Provenance: each value below was estimated by a machine-learned model emulating the named method, and none was calculated or measured. Some random noise has been added.

Method: ML-predicted HSE; property: association energy (neutral pair from neutral constituents, energy released on pairing); structure: C on O's site next to interstitial Pt in rutile SnO2 (P42/mnm); value: about 3.3 eV.
ML-predicted HSE puts the association energy (neutral defects, positive = bound) for the Y_{Zn}-Si_{Zn} complex in zinc-blende ZnSe (#216) at about -0.03 eV.
Using ML-predicted HSE, we find that the binding energy for neutral pair from neutral constituents (positive if bound) for a Ta–Na defect pair (Taᵢ–Na_Y) in C-type Y₂O₃ is about 6.1 eV.
The defect-pair binding energy that ML-predicted HSE assigns to an adsorbed aluminum atom adjacent to silicon at a site normally held by Se in tungsten diselenide monolayer (remark: all defects neutral) is 2.4 eV.
As for the C–Li complex (C_i–Li_i) in ZB InP, the binding energy (positive if they attract) (between neutral defects) with ML-predicted HSE comes out at about 0.99 eV.
For the complex formed by Ta at an interstitial site and a Mn-for-Cu substitution in cuprite copper(I) oxide, the pair binding energy (neutral pair from neutral constituents, energy cost of separating the pair) at the ML-predicted HSE level of theory is 0.5 eV.
Checked the ML-predicted HSE pairing energy (isolated defects minus complex) for neutral defects for H_O-N_O in ceria (ceric oxide) and got 0.5 eV.
